{"compound": "Ca3Pd4S5Y4", "space_group": "R-3m", "method": "ML-r2SCAN", "modulus of elasticity in shear [GPa]": 33.4}
{"compound": "Ti2CCl2/MoSe2 monolayer junction", "method": "ML-r2SCAN+rVV10", "unrelaxed work of separation W_sep [J m-2]": 0.29}
{"compound": "GeHgSe3", "space_group": "P-1", "system": "(011) surface", "method": "ML-r2SCAN", "surface energy σ [J m-2]": 0.14}
{"compound": "LaO9Ta3", "space_group": "Pnma", "system": "tungsten on the tantalum site", "method": "ML-r2SCAN with HSE06 band edges", "remark": "further charges may be stable", "transition level ε(0/-1) measured from the VBM [eV]": 3.52}
{"compound": "WSi2(110)/SnSe monolayer junction", "method": "ML-r2SCAN+rVV10 with HSE06 band edges", "remark": "this method failed a lab check", "n-type barrier height [eV]": 0.58}
{"compound": "amorphous 81HfO2-19WO3 (mol%)", "method": "ML-r2SCAN with HSE06's shift", "remark": "a learned potential made the glass; this method failed a lab check", "estimated band gap energy by the Tauc method [eV]": 4.18}
{"compound": "In3Sr2Zn", "space_group": "Fmmm", "method": "ML-r2SCAN", "plasma energy ħω_p [eV]": 3.77}
{"compound": "Ag3Er3Ga8", "space_group": "Immm", "system": "(112) surface", "method": "ML-r2SCAN", "surface energy σ [J m-2]": 1.08}
{"compound": "amorphous 55TeO2-39TiO2-6PbO (mol%)", "method": "ML-r2SCAN", "remark": "a learned potential made the glass", "static dielectric constant": 24.6}
{"compound": "Cd(0001) on MgO(110) (rock salt structure)", "method": "ML-r2SCAN+rVV10", "remark": "this method failed a lab check", "interface separation energy [J m-2]": 1.11}
{"compound": "AlAs0.6875Sb0.3125/In0.625Al0.375As on InP(110)", "method": "ML-HSE06 + spin-orbit coupling", "remark": "this method failed a lab check", "valence band lineup (AlAs0.6875Sb0.3125 measured from In0.625Al0.375As) [eV]": 0.04}
{"compound": "Al2CoFeO6", "space_group": "Pna21", "system": "(010) surface", "method": "ML-r2SCAN+U", "IP [eV]": 6.84}
{"compound": "monolayer MoSSe (Se side down) on graphite", "method": "ML-r2SCAN+rVV10 with HSE06 band edges", "remark": "this method failed a lab check", "n-type barrier height [eV]": 0.88}
{"compound": "Cu4ZnAl", "space_group": "P4/nmm", "system": "(113) surface", "method": "ML-r2SCAN", "O adsorption energy (r2SCAN) [eV]": -0.55}
{"compound": "Cu6Fe2In3Se12Si", "space_group": "P-1", "system": "mercury on the selenium site", "method": "ML-HSE06", "remark": "further charges may be stable", "transition level ε(+1/0) measured from the VBM [eV]": 0.59}
{"compound": "WSi2(101)/Sr(111) interface", "method": "ML-r2SCAN+rVV10", "remark": "this method failed a lab check", "interface separation energy [J m-2]": 2.24}
{"compound": "Au2In4Mg4Pt2Sr3", "space_group": "P4/nmm", "method": "ML-r2SCAN", "estimated E_gap [eV]": 0.00}
{"compound": "Li2TaSbO6", "space_group": "R3", "method": "ML-HSE06", "estimated E_gap [eV]": 5.05}
{"compound": "BaO4V2", "space_group": "P-31m", "method": "ML-r2SCAN+U", "ΔHf [eV/atom]": -2.68}
{"compound": "Lu2O7Pb2", "space_group": "Fd-3m", "system": "Lu–O exchange defect, charge: 0", "method": "ML-r2SCAN", "formation energy of a pair of neighbouring anti-site defects [eV]": 7.95}
{"compound": "Ag2Cu7LiPr8S14", "space_group": "I-4", "method": "ML-r2SCAN", "low-frequency dielectric constant": 19.9}
{"compound": "Ag4In4(CrO4)(SO4)7", "space_group": "Cm", "method": "ML-HSE06", "estimated E_gap [eV]": 2.10}
{"compound": "H6K2Na2Ni", "space_group": "Pnma", "system": "hydrogen vacancy", "method": "ML-HSE06", "remark": "further charges may be stable", "transition level ε(0/-1) measured from the VBM [eV]": 2.65}
{"compound": "VC(001)/CoAl(110) interface", "method": "ML-r2SCAN+rVV10", "remark": "this method failed a lab check", "interface separation energy [J m-2]": 2.75}
{"compound": "S3Sr2", "space_group": "Cmc21", "system": "Sr_i migration, ion charge: 1, path: the easiest", "method": "ML-HSE06 on a learned potential's paths", "Em [eV]": 0.61}
{"compound": "Fe3Rh", "space_group": "Fm-3m", "system": "(110) surface", "method": "ML-RPBE", "DFT-RPBE adsorption energy E_ads of N [eV]": -0.50}
{"compound": "4H SiC(11-20)/Ag3PS4(010) interface", "method": "ML-r2SCAN+rVV10 with HSE06 band edges", "valence band lineup (SiC measured from Ag3PS4) [eV]": -0.40}
{"compound": "amorphous Ti66Ta34 oxide", "method": "ML-r2SCAN+rVV10", "remark": "a learned potential made the glass", "ΔE_form [eV/atom]": -3.19}
{"compound": "a-Ge17Sb25Te58", "method": "ML-r2SCAN+rVV10", "remark": "a learned potential made the glass", "ΔE_form [eV/atom]": 0.03}
{"compound": "AlF4Li", "space_group": "P21/c", "method": "ML-HSE06", "estimated E_gap [eV]": 10.27}
{"compound": "half-Heusler BiCoZr", "system": "antimony on the bismuth site, growth conditions most conducive to defect formation", "method": "ML-r2SCAN with HSE06 band edges", "remark": "further charges may be stable", "formation energy (EF = Eg/2) [eV]": -0.09}
{"compound": "amorphous 63.9Y2O3-26.2SiO2-9.8TeO2 (mol%)", "method": "ML-r2SCAN+rVV10", "remark": "a learned potential made the glass", "Young's modulus [GPa]": 102}